Estimated by a model fitted to DFT

Task: estimate the ML-estimated r2SCAN+rVV10 result for V3Sb(110)/ZrN(100).
Answer: work of separation 3.9 J/m²